Neural-network predictions for possibly hypothetical materials (not simulated directly):

ML-r2SCAN+rVV10 run on a-Ge₄₆Te₃₆Se₁₈ (remark: a learned potential made the glass) finished: formation energy = 0.00 eV/atom
ML-r2SCAN+rVV10 run on ML BiOI contacted by ZrC(100) finished: unrelaxed work of separation = 0.38 J/m²
ML-r2SCAN+rVV10 run on matlockite-type BaHBr(001) covered by cubic RbF(100) (remark: this method failed a lab check) finished: work of separation = 0.18 J/m²
an ML model of the study of adsorption in HSE06+D4 (starting from r2SCAN+rVV10's structures) run on (101) ZrRuSi surface (Pnma, No. 62) finished: adsorption energy of O by HSE06+D4 = -2.21 eV
ML-r2SCAN run on Ni6Pd5Ge6 (Cmm2) finished: estimated band gap = 0.00 eV
ML-r2SCAN with HSE06's shift run on a-(B₂O₃)₀.₅₆(Al₂O₃)₀.₄₄ (remark: a learned potential made the glass; this method failed a lab check) finished: estimated Tauc gap = 6.88 eV
ML-r2SCAN+rVV10 run on (110) SrYMnC₂ surface (P422, No. 89) finished: work function = 2.58 eV
ML-DD-RSH-CAM run on Pb2GeO4 (P42/mbc), O vacancy (remark: further charges may be stable) finished: transition level above valence band (+1/0) = 2.29 eV
ML-r2SCAN+rVV10 run on monolayer ZrSe2 on Rh(110) finished: unrelaxed work of separation = 1.81 J/m²
ML-r2SCAN, quasi-harmonic to first order run on CaSr₂Al₆ (I4₁/amd, No. 141) finished: mean linear thermal expansion at 300 K by r2SCAN = 15.4 10⁻⁶/K
ML-r2SCAN run on interface between Pt₇Cu and AlSb(001) finished: interface energy = -2.09 J/m²
ML-r2SCAN on a learned potential's paths run on Sc₂Pd₄GaMg (P3̄m1, No. 164), Pd vacancy migration, path: the easiest finished: migration barrier = 1.08 eV